{"formula": "Zn3SnO5", "sg": "Pbcm", "xc": "ML-r2SCAN", "r2SCAN high-frequency relative permittivity": 4.3}
{"formula": "Ba2Sr2ScTa3O13", "sg": "P-1", "xc": "ML-r2SCAN", "r2SCAN high-frequency relative permittivity": 4.5}
{"formula": "CaOsO4", "sg": "P2/c", "xc": "ML-PBEsol+U", "optical permittivity ε_opt": 7.0}
{"formula": "Sr16PdSn7O32", "sg": "P2/m", "xc": "ML-HSE06", "optical permittivity ε_opt": 3.7}